{"compound": "orthorhombic BaB2Se6(001)/rhombohedral RbDyO2(0001)", "method": "ML-r²SCAN+rVV10 with HSE06 band edges", "remark": "4f levels left out", "VBO (BaB2Se6 − RbDyO2) [eV]": -1.50}